Surrogate-model predictions

formula & functional & work of separation W$_{sep}$ [J/m2] \\
\hline
tetragonal FePd(101) on cubic LaSb(100) & surrogate r2SCAN+rVV10 & 1.98 \\